Output of a DFT surrogate for known or invented materials (not calculations).

Within ML-r2SCAN+D3, the (112̄0) face of Cd1 Cu2 S8 Sn3 in R3̄m is found to have an E_vac − E_VBM of 5.60 eV. The (112) face of Ga2 Mg3 Rh1 in Immm was studied in ML-r2SCAN meta-GGA, where its surface energy equals 0.94 J m⁻². The point defect V_S× in Ca4 In2 S3 Sb2 in R3̄m (S-rich chemical potentials) was studied in ML-r2SCAN meta-GGA, where its energy of formation equals 5.27 eV. Cu1 Lu1 O3 in C2/c was studied in ML-r2SCAN meta-GGA, where its optical permittivity ε_opt equals 8.0. I-42d AgAlS2(110) on Pa-3 MgTe2(100) was studied in ML-r2SCAN+rVV10 with HSE06 band edges, where its valence band offset (AgAlS₂ relative to MgTe₂) equals -0.93 eV. Cl13 Fe6 H11 N2 Zn6 in C2 was studied in ML-r2SCAN+rVV10, where its predicted bandgap energy equals 1.06 eV. Within ML-r2SCAN meta-GGA, Ta4Nb2C3As3 in C2/c is found to have a ħω_p of 4.27 eV. the GaN/a-Si₀.₈Al₀.₂O₁.₃₈N₀.₃₅ interface was studied in ML-r2SCAN with hybrid band edges (remark: a learned potential made the glass; this method failed a lab check), where its conduction band offset (Si₀.₈Al₀.₂O₁.₃₈N₀.₃₅ relative to GaN) equals 3.53 eV.